Please note that all values here are machine-learned estimates of the indicated method's results, not actual calculations or measurements. Some random noise has been added.

ML-estimated DFT-r2SCAN relaxed separation energy per unit area for the Na(110)/SnO(001) (litharge type) interface after the addition of 7.8 atoms/nm² of silicon (remark: not checked against measurements): about 0.0 J m-2.
For In(101) in contact with Sr-ended SrVO3(001) (cubic perovskite type) across an interface containing carbon impurities at 4.1e14 cm⁻² (remark: not checked against measurements), the ML-estimated DFT-r2SCAN relaxed separation work (lower of the values for leaving the impurity on the film or on the substrate) is 0.0 J m-2.
If ML-estimated r²SCAN+rVV10 is used for the W(110)/S-ended Ti2SC(0001) (211 MAX type) stack with 4.5 atoms of chromium per square nanometre between the layers (remark: this method has passed no lab check, and failed one on pairs that react), the resulting work of adhesion (energy per area to part the interface into relaxed surfaces, leaving the impurity where the energy is lower) is 2.7 J m-2.
The relaxed separation work (lower of the values for leaving the impurity on the film or on the substrate) obtained with ML-estimated r²SCAN+rVV10 for an interface holding fluorine at a coverage of 0.56 ML between Ta(110) and TiAl-ended Ti3AlN(001) (antiperovskite type) (remark: this method has passed no lab check, and failed one on pairs that react) is 1.64 J m-2.
The ML-estimated DFT-r2SCAN prediction for the relaxed work of separation of Fe(110)/NiGe(210) (MnP type) with 0.27 ML of nitrogen between film and substrate (remark: not checked against measurements) is about 2.7 J m-2.
The value we adopt for the ML-estimated r²SCAN+rVV10 relaxed work of separation (cost per unit area of detaching the film, with the impurity on the more favourable face) of Mo(110) in contact with HfO2(100) (polar orthorhombic hafnia structure) across an interface containing an amount of fluorine equivalent to 0.82 ML (remark: this method failed a lab check: a work of adhesion's change between two substrates) is 1.3 J m-2.
This section concerns the Bi(0001)/ZrSiO4(101) (zircon type) junction incorporating a sheet density of 8.8e14 magnesium atoms per cm² (remark: not checked against measurements), whose work of adhesion (energy per area to part the interface into relaxed surfaces, leaving the impurity where the energy is lower) in ML-estimated DFT-r2SCAN is 1.0 J m-2.
Density functional theory with ML-estimated r²SCAN+rVV10 puts the work of separation (relaxed, with the impurity staying on whichever surface gives the lower energy) for TiN(001) in contact with TiSi2(001) (C49 structure) across an interface containing 11.6 atoms of titanium per square nanometre (remark: this method has passed no lab check, and failed one on pairs that react) at 3.9 J m-2.
For Au(111)/SnO2(110) (rutile type) with carbon at a coverage of 0.67 ML between film and substrate (remark: this method failed a lab check: a work of adhesion's change between two substrates), the relaxed separation work at the ML-estimated r²SCAN+rVV10 level of theory is 0.4 J m-2.
Applied to an interface holding chromium at 0.75 monolayer coverage between Li(110) and ZnO(10-10) (wurtzite type) (remark: not checked against measurements), ML-estimated DFT-r2SCAN gives the relaxed adhesion energy (work per area to split the interface, minimized over which surface keeps the impurity) as 1.6 J m-2.
Here the work of separation for In(101) on Ta-ended Ta2N(0001) (ε-Fe2N type) with chlorine at 0.31 monolayer coverage between them (remark: this method has passed no lab check, and failed one on pairs that react) is given by ML-estimated r²SCAN+rVV10 as about 1.71 J m-2.
For Ir(001) deposited over 10.2 atoms/nm² of nitrogen on Pd2Si(10-11) (Fe2P type) (remark: not checked against measurements), the relaxed work of separation (cost per unit area of detaching the film, with the impurity on the more favourable face) at the ML-estimated DFT-r2SCAN level of theory is about 1.31 J m-2.
With the ML-estimated r²SCAN+rVV10 functional, the work of separation after relaxation for Sn(100) on HfSi2(111) (C49 type) with hydrogen impurities at 2.6e14 cm⁻² where the two meet (remark: this method has passed no lab check, and failed one on pairs that react) works out to 1.0 J m-2.
The relaxed separation work (lower of the values for leaving the impurity on the film or on the substrate) obtained with ML-estimated DFT-r2SCAN for La(111) on TaB(111) (CrB type) with 5.9 fluorine atoms per square nanometre where the two meet (remark: not checked against measurements) is 2.34 J m-2.
